Approximate values: calculated results with some random noise added.

If you need the hole barrier for the YAs/AlGaSb₂ (001) contact (remark: this method failed a lab check: a barrier's change between two contacts on one III–V crystal; this method failed a lab check: a barrier's change between two nitrides or other such compounds on Si or Ge), approximate r2SCAN with HSE06 band edges gives about 0.45 eV.
This section concerns the Al/diamond (110) contact (remark: this method failed its lab check), whose hole barrier in approximate r2SCAN with HSE06 band edges is 0.98 eV.
For the Pb/BeTe (001) contact (remark: this method failed a lab check: a barrier's change between two contacts on one III–V crystal; this method failed a lab check: a barrier's change between two nitrides or other such compounds on Si or Ge), we find the approximate r2SCAN with HSE06 band edges hole barrier to be 0.44 eV.
For a film of cubic ScSe (100) on trigonal Nd₂O₃ (0001) (remark: this method failed a lab check: a barrier's change between two metals on one substrate; 4f levels left out), the hole barrier at the approximate r2SCAN+rVV10 with HSE06 band edges level of theory is about 4.20 eV.
Evaluating the hole barrier for a film of trigonal PtSe₂ (0001) on trigonal CaMg₂Sb₂ (0001) (remark: this method failed a lab check: a barrier's change between two metals on one substrate) with approximate r2SCAN+rVV10 with HSE06 band edges gives about 0.04 eV.
Based on approximate r2SCAN with HSE06 band edges, the hole barrier for the Ti/c-BN (110) contact (remark: this method failed its lab check) is estimated at 2.46 eV.
